Surrogate-model predictions

A C-on-Si antisite next to Si-site K in 4H-silicon carbide was studied in surrogate DFT-HSE06, where its complex binding energy (positive if bound) for (C_Si-K_Si)²⁺ formed from C_Si⁰ + K_Si⁺ + h⁺ equals 1.37 eV.
Al-site Mo next to Al-site Na in alpha-aluminum oxide (#167) was studied in ML-estimated DFT-HSE06 (remark: shallow levels aren't counted), where its (2+/+) double donor level above the valence band equals 0.29 eV.
Hf-site La next to the Fe interstitial in m-hafnia was studied in ML-estimated DFT-HSE06, where its complex binding energy (positive if bound) for (La_Hf-Fe_i)⁰ formed from La_Hf⁻ + Fe_i⁺ equals 0.51 eV.
An O vacancy next to the Li interstitial in α-quartz silicon dioxide (#154) was studied in surrogate DFT-HSE06, where its complex binding energy (positive if bound) for (V_O-Li_i)⁺ formed from V_O⁰ + Li_i⁺ equals -0.11 eV.
Ga-site As next to Ga-site Hf in gallium(III) nitride (GaN) was studied in ML-estimated DFT-HSE06, where its complex binding energy (positive if bound) for (As_Ga-Hf_Ga)⁺ formed from As_Ga⁰ + Hf_Ga⁺ equals 0.45 eV.